Machine-learning estimates for possibly hypothetical materials

* Mg(10-10)/single-layer GaTe: ML-r2SCAN+rVV10 unrelaxed work of separation 0.32 J/m²
* VN(100)/single-layer WSe2: ML-r2SCAN+rVV10 unrelaxed work of separation 0.53 J/m²
* Al(111)/single-layer SnSe2: ML-r2SCAN+rVV10 unrelaxed work of separation 4.88 J/m²
* Ag(111)/single-layer ZrNCl: ML-r2SCAN+rVV10 unrelaxed work of separation 0.42 J/m²
* In(001)/single-layer GaTe: ML-r2SCAN+rVV10 unrelaxed work of separation 0.31 J/m²
* TaS2/single-layer ZrS2: ML-r2SCAN+rVV10 unrelaxed work of separation 0.26 J/m²
* NiSi2(110)/single-layer PdS2: ML-r2SCAN+rVV10 unrelaxed work of separation 0.71 J/m²
* monolayer ZrS2 on Ni(100): ML-r2SCAN+rVV10 unrelaxed work of separation 2.08 J/m²
* Zn(0001)/single-layer WSe2: ML-r2SCAN+rVV10 unrelaxed work of separation 0.43 J/m²
* HfTe2/single-layer SnO: ML-r2SCAN+rVV10 unrelaxed work of separation 0.20 J/m²
* monolayer WSe2 on Ga(010): ML-r2SCAN+rVV10 unrelaxed work of separation 0.42 J/m²
* TiC(100)/single-layer GaTe: ML-r2SCAN+rVV10 unrelaxed work of separation 0.36 J/m²
* monolayer MoSSe (Se side down) on Ru(0001): ML-r2SCAN+rVV10 unrelaxed work of separation 1.45 J/m²
* In(101)/single-layer WSi2N4: ML-r2SCAN+rVV10 unrelaxed work of separation 0.32 J/m²
* VS2/single-layer SnS: ML-r2SCAN+rVV10 unrelaxed work of separation 0.40 J/m²
* monolayer PdSe2 on Ag(111): ML-r2SCAN+rVV10 unrelaxed work of separation 0.99 J/m²